Neural-network predictions for materials that may not exist

[ML-r2SCAN with hybrid band edges] a-Dy0.8Si0.2O1.6 on top of silicon (remark: a learned potential made the glass; this method failed a lab check; 4f levels left out): electron tunneling barrier = 1.90 eV
[ML-r²SCAN] Ru3CaSr5H18 (Imm2): E_f = -0.63 eV per atom
[ML-DD-RSH-CAM] Sb2S3 (P-1), Pt_S defect (remark: further charges may be stable): acceptor level (0/−1) above E_v = 1.82 eV
[ML-HSE06 + SOC] In0.875Ga0.125As0.8125P0.1875/InAs0.8125P0.1875 on GaP0.125Sb0.875(001) (remark: this method failed a lab check): conduction-band offset (InAs0.8125P0.1875 minus In0.875Ga0.125As0.8125P0.1875) = 0.00 eV
[ML-G0W0 with spin-orbit coupling] InSr2PN4 (I-4): predicted VBM–CBM gap = 3.39 eV
[ML-r²SCAN] Bi3IrSc4 (Pbam), (021) facet: WF = 3.87 eV
[ML-r²SCAN] crystalline NiWN2/a-ZrO2 gate stack, with 7 O/nm² at the interface (remark: a learned potential made the glass; this method failed a lab check): effective workfunction Φ_eff = 5.14 eV
[ML-r2SCAN with HSE06 band edges] Sc3Ga5O12 (Ia-3d), Ca on Sc's site, in the growth that favours it most (remark: further charges may be stable): ΔH_f (E_F = E_VBM + E_g/2) = 0.12 eV